These calculated values have been blurred a little, so none is exact

With approximate hybrid DFT (HSE06), we obtain for the C–S complex (C(O)–S(O)) in monoclinic HfO₂ (P2₁/c) (remark: C_O–S_O(+6) may not be converged; C_O–S_O(+4) may not be converged; a level of C_O–S_O may be missing) a (6+/4+) CTL above the VBM of 2.41 eV.
With approximate hybrid DFT (HSE06), we obtain for the Al–Mo complex (Al(In)–Mo(In)) in bixbyite In₂O₃ (Ia3̄) a (3+/2+) CTL above the VBM of 1.83 eV.
Calculations on C on O's site next to Ca on Al's site in alpha-Al2O3 (R-3c) with approximate hybrid DFT (HSE06) yield a (-/2-) CTL above the VBM of 4.82 eV.
With approximate hybrid DFT (HSE06), we obtain for the S–S complex (S(Si)–S(Si)) in diamond cubic Si an E_bind (isolated defects minus complex) for S(Si)⁰ + S(Si)⁺ -> (S(Si)-S(Si))⁺ of 3.08 eV.
With approximate hybrid DFT (HSE06), we obtain for the Y–vacancy complex (Y(Ge)–V(O)) in hexagonal GeO₂ (remark: Y_Ge can rearrange into a lower defect) an E_bind (isolated defects minus complex) for Y(Ge)⁻ + V(O)²⁺ -> (Y(Ge)-V(O))⁺ of 2.62 eV.
Calculations on the Y–H complex (Y(Hf)–Hᵢ) in ordered Hf₀.₅Zr₀.₅O₂ (Pc) (chemically ordered alloy) with approximate hybrid DFT (HSE06) yield an E_bind (isolated defects minus complex) for Y(Hf)⁻ + Hᵢ⁻ -> (Y(Hf)-Hᵢ)²⁻ of 0.17 eV.
Calculations on vanadium (V, which isn't a vacancy) on Si's site next to a vacancy of Si in 4H-SiC (P63mc) with approximate hybrid DFT (HSE06) (remark: vanadium_Si–v_Si(+1) can rearrange into a lower defect; vanadium_Si–v_Si can rearrange into a lower defect; v_Si can rearrange into a lower defect) yield an E_bind (isolated defects minus complex) for vanadium(Si)⁺ + V(Si)⁰ -> (vanadium(Si)-V(Si))⁺ of -0.08 eV.
Calculations on the Ca–H complex (Ca(Zr)–Hᵢ) in monoclinic ZrO₂ with approximate hybrid DFT (HSE06) (remark: the host may rearrange around Ca_Zr–H_i(+1)) yield a (+/-) CTL above the VBM of 1.17 eV.
With approximate hybrid DFT (HSE06), we obtain for Ge on Ga's site next to Sn on Ga's site in wurtzite GaN (P63mc) (remark: at or just beyond a band edge in HSE06) a (2+/0) CTL below the CBM of 0.09 eV.
With approximate hybrid DFT (HSE06), we obtain for Ti migration by the interstitial mechanism in GaP (F-43m) (zinc-blende, charge +1, unpaired electrons: 3) a migration energy (Em) for three-dimensional transport of 1.11 eV.
Calculations on the Ge–N complex (Ge(Si)–N(O)) in α-quartz SiO₂ (P3₂21) with approximate hybrid DFT (HSE06) yield a (0/-) CTL above the VBM of 3.53 eV.
With approximate hybrid DFT (HSE06), we obtain for the Al–vacancy complex (Al(Si)–V(N)) in β-Si₃N₄ an E_bind (isolated defects minus complex) for Fermi level at the conduction band minimum of -1.21 eV.
Calculations on the F–O complex (Fᵢ–Oᵢ) in zinc blende Si₀.₅Ge₀.₅ (chemically ordered alloy) with approximate hybrid DFT (HSE06) yield a (+/-) CTL above the VBM of 0.9 eV.
Calculations on H migration by the interstitial mechanism in TaN (P-6m2) (WC-type) with approximate DFT (r2SCAN) yield an E_mig along [0 0 1] of 2.18 eV.
Calculations on migration of the Ge interstitial in rhombohedral TaLiO₃ (q = +4) with approximate DFT (r2SCAN) yield a migration energy (Em) for three-dimensional transport of 3.18 eV.
Calculations on a vacancy of Te next to interstitial H in ZnTe (F-43m) with approximate hybrid DFT (HSE06) (remark: the host may rearrange around v_Te–H_i(-1); v_Te–H_i can rearrange into a lower defect; v_Te can rearrange into a lower defect) yield an E_bind (isolated defects minus complex) for V(Te)⁰ + Hᵢ⁻ -> (V(Te)-Hᵢ)⁻ of 1.37 eV.